Approximate values: calculated results with some random noise added.

For reference, the approximate hybrid DFT (HSE06) (4-/3-) level relative to the valence band maximum for C on Si's site next to a vacancy of Si in alpha-quartz SiO2 (P3221) (remark: C_Si–v_Si(-3) may not be converged; C_Si–v_Si(-4) may not be converged; C_Si–v_Si can rearrange into a lower defect) is 5.45 eV.
If you need the (+/2+) level relative to the valence band maximum for the (Vac<sub>Al</sub> + Vac<sub>O</sub>) complex in theta-Al<sub>2</sub>O<sub>3</sub>, approximate hybrid DFT (HSE06) gives about -0.38 eV.
We report the approximate PBE0 (2+/3+) level relative to the valence band maximum for the (Ga<sub>Al</sub> + N<sub>O</sub>) complex in sapphire (Al<sub>2</sub>O<sub>3</sub>) as about 1.59 eV.
What does approximate hybrid DFT (HSE06) give for the (2-/-) level relative to the valence band maximum of the point defect Vac<sub>Al</sub> in theta-Al<sub>2</sub>O<sub>3</sub> (C2/m)? about 1.8 eV.
Entry for Si on Hf's site next to Ti on Hf's site in HfSiO4 (I41/amd): approximate PBE0 (3-/2-) level relative to the valence band maximum = about 6.2 eV.
Method: approximate hybrid DFT (HSE06); property: (+/2+) level relative to the valence band maximum; structure: the (Ga<sub>In</sub> + O<sub>i</sub>) complex in bixbyite In<sub>2</sub>O<sub>3</sub>; value: 0.59 eV.
